Approximate values from a learned model for materials that may not exist.

Pt₂Si–β-Ga₂O₃(100) interface by ML-r2SCAN with HSE06 band edges (remark: this method failed a lab check) → n-type Schottky barrier 0.61 eV
NbPtSi–β-Ga₂O₃(001) interface by ML-r2SCAN meta-GGA → interface energy 1.17 J/m^2
Zn2SnO4 in Cmmm, Cl on O's site, in the growth that favours it most by ML-r2SCAN with HSE06 band edges (remark: further charges may be stable) → formation energy with the Fermi level at midgap 0.27 eV
BaCa3Sn8Br24 in P21/c by ML-r2SCAN+rVV10 → CBM effective mass 0.95 mₑ
Fe₃N–Si(111) interface by ML-r2SCAN with HSE06 band edges (remark: this method failed a lab check) → n-type Schottky barrier 0.43 eV
TeSe in P1, triclinic, P substituting for Te (PTe) by an ML model of the study of a defect (r2SCAN+rVV10, against HSE06's band edges) (remark: further charges may be stable) → ΔH_f of the defect at E_F = E_VBM + E_g/2 in its most favorable growth limit 0.61 eV
ZnLaSr₂ in P4/mmm, tetragonal, La–Sr antisite pair, charge: 0 by ML-r2SCAN meta-GGA → E_f (close antisite pair) 0.03 eV
W2As5 in P1 by ML-r2SCAN+rVV10 → ΔE_f -0.12 eV/atom